ML estimates for possibly hypothetical materials.

Task: estimate the ML-r2SCAN+U and HSE06 result for Ba2HfMoO6 (space group I4/mmm, no. 139).
Answer: static dielectric constant 29

Task: estimate the ML-r2SCANh result for BaAs2O6 (space group Pbam, no. 55).
Answer: static dielectric constant 12

Task: estimate the ML-r2SCAN and r2SCAN+rVV10 result for Mg2Cd2TeS3 (space group C2).
Answer: static dielectric constant 8

Task: estimate the ML-r2SCAN and r2SCAN+rVV10 result for CaZnTe2 (space group R-3m, no. 166).
Answer: static dielectric constant 17

Q: What does ML-r2SCAN give for CuZn35O36 (space group P3m1, no. 156)?
A: The static dielectric constant is 10.

Q: What does ML-r2SCAN give for LiScZrS4 (space group P21/c, no. 14)?
A: The static dielectric constant is 28.

Q: What does ML-r2SCAN give for PbSn2O4 (space group P42/mbc, no. 135)?
A: The static dielectric constant is 16.

Q: What does ML-r2SCAN give for K2Pt(CAs)4 (space group Imma)?
A: The static dielectric constant is 7.

Q: What does ML-r2SCAN+U and HSE06 give for KNi(SO4)2·H2O (space group P21/m)?
A: The static dielectric constant is 6.1.

Q: What does ML-r2SCAN give for Ho2CrO2S4 (space group P-1, no. 2)?
A: The static dielectric constant is 18.

Q: What does ML-r2SCAN give for Ca3B2S6 (space group C2/c, no. 15)?
A: The static dielectric constant is 11.

Task: estimate the ML-r2SCAN result for FrBrF2 (space group P-1, no. 2).
Answer: static dielectric constant 7

Task: estimate the ML-r2SCAN and r2SCAN+rVV10 result for Cs4CdSb2Br12 (space group R-3m, no. 166).
Answer: static dielectric constant 10

Task: estimate the ML-r2SCAN result for CaGaSbSe (space group Cmc21, no. 36).
Answer: static dielectric constant 16

Task: estimate the ML-r2SCAN result for Cs2CdV2O6Cl2 (space group Cm, no. 8).
Answer: static dielectric constant 9

Q: What does ML-PBEsol+U give for C12H14N2O (space group P3m1)?
A: The static dielectric constant is 3.7.